These calculated values have been blurred a little, so none is exact

Crystal  Space group  Case  Functional  Remark  Result
zinc-blende SiGe  F-43m  antimony atom occupying a silicon site next to a vacancy on the silicon site, an ordered alloy  approximate HSE06  Sb_Si–v_Si(0) can rearrange into a lower defect; Sb_Si–v_Si(-1) can rearrange into a lower defect; Sb_Si–v_Si can rearrange into a lower defect  0/-1 level, VBM-referenced 0.75 eV
2H-MoS2  P63/mmc  Ta_Mo substitution beside F on the S site  approximate HSE06  -  0/-1 charge-state transition energy above the VBM 0.98 eV